Machine-learning estimates, not calculations

- alpha-aluminum(III) oxide [R-3c], substitutional La on the Al site next to substitutional S on the O site: ML-estimated HSE06 E_bind (La_Al (q = 0) + S_O (q = 0) ⇌ (La_Al-S_O) (q = 0), isolated defects minus complex) 0.35 eV
- orthorhombic HfO2 (hafnium(IV) oxide) [Pca21], substitutional Te on the O site next to a Hf-site vacancy: ML-estimated HSE06 (remark: shallow levels aren't counted) transition level ε(2+/0) measured from the VBM 2.15 eV
- 4H-carborundum, substitutional Br on the C site next to substitutional Mg on the C site: ML-estimated HSE06 E_bind (Br_C (q = +1) + Mg_C (q = -2) ⇌ (Br_C-Mg_C) (q = -1), isolated defects minus complex) 1.42 eV